Machine-learning estimates, not calculations

According to estimated HSE06, a La dopant on a Hf site complexed with a F dopant on an O site in polar orthorhombic HfO₂ (Pca2₁) (remark: shallow levels aren't counted) has a (+/0) defect level below the bottom of the conduction band of 5.52 eV.

According to surrogate HSE06, a N self-interstitial complexed with a Zn dopant on an Al site in 2H-AlN (remark: shallow levels aren't counted) has a (0/−) defect level below the bottom of the conduction band of 2.62 eV.

According to ML-HSE06, a Si dopant on a Ge site complexed with a La dopant on a Ge site in rutile GeO₂ (remark: shallow levels aren't counted) has a (+/0) defect level below the bottom of the conduction band of 3.22 eV.

According to ML-predicted HSE06, a P dopant on a La site complexed with a K dopant on a La site in hexagonal La₂O₃ (remark: shallow levels aren't counted) has a (2−/4−) defect level below the bottom of the conduction band of 0.73 eV.

At the ML-predicted HSE06 level, Mn at an interstitial site complexed with a Mg dopant on a Si site in 4H-SiC (remark: shallow levels aren't counted) shows a (+/0) defect level below the bottom of the conduction band of 1.87 eV.

At the ML-estimated HSE06 level, a Ti dopant on a Zr site complexed with a Br dopant on an O site in HfZrO₄ (Pc) (alloy with ordered site occupancy) (remark: shallow levels aren't counted) shows a (0/−) defect level below the bottom of the conduction band of 0.64 eV.

At the ML-HSE06 level, a W dopant on a Ga site complexed with a Mg dopant on a Zn site in InGaZnO₄ (P2/m) (alloy with ordered site occupancy) (remark: shallow levels aren't counted) shows a (3+/2+) defect level below the bottom of the conduction band of 0.99 eV.

According to ML-HSE06, Cu at an interstitial site complexed with an O antisite on the Ga site in monoclinic Ga₂O₃ (remark: shallow levels aren't counted) has a (0/−) defect level below the bottom of the conduction band of 0.61 eV.

At the estimated HSE06 level, a Sn dopant on a La site complexed with a Mg dopant on a La site in rhombohedral perovskite LaAlO₃ (remark: shallow levels aren't counted) shows a (+/0) defect level below the bottom of the conduction band of 4.97 eV.

At the ML-estimated HSE06 level, a vacant In site complexed with a Cu dopant on an In site in zinc-blende InP (remark: shallow levels aren't counted) shows a (3−/4−) defect level below the bottom of the conduction band of 0.07 eV.

According to ML-estimated HSE06, Ag on Zr's site next to Hf on Si's site in ZrSiO4 (I41/amd) (remark: shallow levels aren't counted) has a (2−/3−) defect level below the bottom of the conduction band of 4.22 eV.

At the surrogate HSE06 level, Ni at an interstitial site complexed with a C dopant on an O site in periclase (MgO) (remark: shallow levels aren't counted) shows a (0/−) defect level below the bottom of the conduction band of 2.25 eV.